Estimates for ideal, clean interfaces

crystal & theory & remark & result \\
\hline
CuZn (110) deposited on Pt-terminated PtCoO2 (0001) (delafossite structure) & ML-predicted r2SCAN+rVV10 & this method has passed no lab check, and failed one on pairs that react & ideal work of separation (W_sep) 4.76 J/m^2 \\
Pt2Si (100) [I4/mmm] on a RuSi (110) [P213] substrate & ML-predicted r2SCAN+rVV10 & this method failed a lab check: work of separation & separation work 3.22 J/m^2 \\
Nb3Au (111) [Pm-3n] on an Y3TaO7 (110) [C2221] substrate & ML-predicted r2SCAN+rVV10 & this method failed a lab check: work of separation & separation work 2.25 J/m^2 \\
RuB2 (100) [Pmmn] on a GaGeTe (0001) [R-3m] substrate & ML-predicted r2SCAN+rVV10 & this method failed a lab check: work of separation & separation work 0.66 J/m^2 \\
I-43d Sc4C3(100) on P4/nmm Ba2OTe(001) & ML-predicted r2SCAN+rVV10 & - & separation work 0.84 J/m^2 \\
Cu(001) on TiO2-ended SrTiO3(001) (cubic perovskite structure) & ML-predicted r2SCAN+rVV10 & this method failed a lab check: a work of adhesion's change between two substrates & ideal work of separation (W_sep) 1.23 J/m^2 \\
LiO (0001) [P63/mmc] on a K2PtS2 (011) [Immm] substrate & ML-predicted r2SCAN+rVV10 & - & separation work 0.71 J/m^2 \\
P63/mmc Zr3Al3C5(0001) on P-31m PbSb2O6(11-20) & ML-predicted r2SCAN+rVV10 & this method failed a lab check: work of separation & separation work 3.01 J/m^2 \\
TiO (20-1) [C2/m] on a TaN (100) [Fm-3m] substrate & ML-predicted r2SCAN+rVV10 & - & separation work 1.78 J/m^2 \\
Sr2ZnN2 (001) [I4/mmm] on a CaS (100) [Fm-3m] substrate & ML-predicted r2SCAN+rVV10 & - & separation work 1.46 J/m^2 \\
Pb(001) on PdCoO2(01−12) (delafossite structure) & ML-predicted r2SCAN+rVV10 & this method has passed no lab check, and failed one on pairs that react & ideal work of separation (W_sep) 1.23 J/m^2 \\
Ru7B3 (11-20) [P63mc] on a KBr (110) [Fm-3m] substrate & ML-predicted r2SCAN+rVV10 & this method failed a lab check: work of separation & separation work 0.79 J/m^2 \\
C2/m CuAl(10-1) on P63/mmc Re(0001) & ML-predicted r2SCAN+rVV10 & - & separation work 3.75 J/m^2 \\
Nb (110) [Im-3m] on a Hf5Al3N (0001) [P63/mcm] substrate & ML-predicted r2SCAN+rVV10 & - & separation work 4.04 J/m^2 \\
TiNiSn (110) [F-43m] on a NbFeSb (110) [F-43m] substrate & ML-predicted r2SCAN+rVV10 & - & separation work 4.58 J/m^2 \\
YPd3 (111) [Pm-3m] on a Co2FeAl (110) [Fm-3m] substrate & ML-predicted r2SCAN+rVV10 & - & separation work 3.36 J/m^2 \\
HfO2 (111) [Fm-3m] on a 6H SiC (0001)A substrate & ML-predicted r2SCAN+rVV10 & - & separation work 1.9 J/m^2 \\
GaP (110) [F-43m] on a BaMg2As2 (0001) [P-3m1] substrate & ML-predicted r2SCAN+rVV10 & - & separation work 0.83 J/m^2 \\
PrCd (100) [Pm-3m] on a WB (112) [I41/amd] substrate & ML-predicted r2SCAN+rVV10 & - & separation work 3.08 J/m^2 \\
Fe2B (001) [I4/mcm] on a B (01-12) [R-3m] substrate & ML-predicted r2SCAN+rVV10 & this method failed a lab check: work of separation & separation work 4.28 J/m^2 \\
P-3m1 SrMg2As2(0001) on P-3m1 Sm2O2S(01-11) & ML-predicted r2SCAN+rVV10 & - & separation work 0.82 J/m^2 \\
La10Si8O3 (10-10) [P6/mmm] on a W (110) [Im-3m] substrate & ML-predicted r2SCAN+rVV10 & - & separation work 3.07 J/m^2 \\
MgH2 (101) [P42/mnm] on a GaN (110) [F-43m] substrate & ML-predicted r2SCAN+rVV10 & - & separation work 2.05 J/m^2 \\
Ti2N (110) [P42/mnm] on a MoSi2 (101) [I4/mmm] substrate & ML-predicted r2SCAN+rVV10 & - & separation work 4.56 J/m^2 \\
Pd(001) on TaN-ended TaN(11−21) (ε-TaN structure) & ML-predicted r2SCAN+rVV10 & this method has passed no lab check, and failed one on pairs that react & ideal work of separation (W_sep) 3.78 J/m^2 \\
PtSi (100) [Pnma] on a CaGeN2 (110) [I-42d] substrate & ML-predicted r2SCAN+rVV10 & this method failed a lab check: work of separation & separation work 2.56 J/m^2 \\
HfN (100) [Fm-3m] on a ZrSe3 (001) [P21/m] substrate & ML-predicted r2SCAN+rVV10 & this method failed a lab check: work of separation & separation work 1.67 J/m^2 \\
Zr (0001) deposited on Mo-terminated Mo3Si (001) (A15 structure) & ML-predicted r2SCAN+rVV10 & this method has passed no lab check, and failed one on pairs that react & ideal work of separation (W_sep) 4.1 J/m^2 \\
P63/mmc Hf(10-10) on Pnma LaBO3(100) & ML-predicted r2SCAN+rVV10 & this method failed a lab check: work of separation & separation work 1.8 J/m^2 \\
ZrO2 (111) [Fm-3m] on a CaSO4 (001) [Cmcm] substrate & ML-predicted r2SCAN+rVV10 & - & separation work 0.78 J/m^2 \\
NbIr (100) [P4/mmm] on a V3Sb (111) [Pm-3n] substrate & ML-predicted r2SCAN+rVV10 & - & separation work 4.98 J/m^2 \\
TbZn (100) [Pm-3m] on a BaTiF6 (11-20) [R-3m] substrate & ML-predicted r2SCAN+rVV10 & this method failed a lab check: work of separation & separation work 1.72 J/m^2 \\